Estimates from a network trained on simulations (not calculations).

crystal  method  remark  ideal work of separation [J m⁻²]
RuAl(110)/KTaO₃(110)  ML-r2SCAN+rVV10  this method failed a lab check  1.20
Li(110) on KMgF3(110) (cubic perovskite structure)  ML-r2SCAN+rVV10  this method failed a lab check  0.65
Ag(111)/ZnAl₂O₄(001)  ML-r2SCAN+rVV10  this method failed a lab check  0.71
Ir(111)/4H-type SiC(101̄0)  ML-r2SCAN+rVV10  this method failed a lab check  3.65
K(110) on Sc2Si2O7(111) (thortveitite structure)  ML-r2SCAN+rVV10  this method failed a lab check  0.50
Ni(001)/LaB₆(111)  ML-r2SCAN+rVV10  this method failed a lab check  3.13
Au(001) on Nb2C(0001) (anti-CdI2 structure)  ML-r2SCAN+rVV10  this method failed a lab check  4.20
Rh(111)/Ca-terminated CaSnO₃(010)  ML-r2SCAN+rVV10  this method failed a lab check  1.20
Ag(111)/Ti-terminated Ti₂SC(0001)  ML-r2SCAN+rVV10  this method failed a lab check  3.25
Ag(001)/MgF₂(101)  ML-r2SCAN+rVV10  this method failed a lab check  0.46
Na(110)/ThO₂(110)  ML-r2SCAN+rVV10  this method failed a lab check  0.78
NiAl(110)/anatase-type TiO₂(001)  ML-r2SCAN+rVV10  this method failed a lab check  1.16
TiAl(101)/V-terminated VB₂(0001)  ML-r2SCAN+rVV10  this method failed a lab check  4.66
Pb(111)/diamond-type C(001)  ML-r2SCAN+rVV10  this method failed a lab check  1.68
Ni(001)/Sc₂Si₂O₇(111)  ML-r2SCAN+rVV10  this method failed a lab check  1.30
Bi(0001)/Sr-terminated SrHfO₃(010)  ML-r2SCAN+rVV10  this method failed a lab check  0.36